Estimated by a model fitted to DFT

Within surrogate HSE06, the Ge-on-Ga substitution directly beside the Co_i defect in wurtzite GaN is found to have a binding energy at E_F = the valence band's top of -1.27 eV. The nearest-neighbour pair of C occupying one Si site and the Sn_Si substitutional defect in 3C-SiC (space group F-43m) was studied in surrogate HSE06, where its E_B (neutral) equals 0.16 eV. Within ML-DFT-HSE06, a substitutional scandium impurity at the hafnium site adjacent to vanadium in an interstitial position in HfO2 (space group Pca2_1) is found to have a pairing energy for Fermi energy at the conduction band edge (> 0 is attractive) of -0.17 eV. Li at a site normally held by Al and a single Cl interstitial on neighbouring sites in wurtzite AlN (space group P63mc) was studied in surrogate HSE06, where its binding energy of the pair in charge state -2 equals 1.06 eV. Within ML-predicted HSE06, a nearest-neighbor pair of Fe on the Si site and Fe on the Si site in α-quartz SiO2 (space group P3221) is found to have a fixed-charge binding energy for Fe_Si(+1) + Fe_Si(+1) → Fe_Si–Fe_Si(+2) of -0.47 eV. A nearest-neighbor pair of an extra, interstitial silicon atom and interstitial copper in c-Si was studied in surrogate HSE06, where its binding energy (attraction positive) for Cu_i(0) + Si_i(-1) → Cu_i–Si_i(-1) equals 1.59 eV.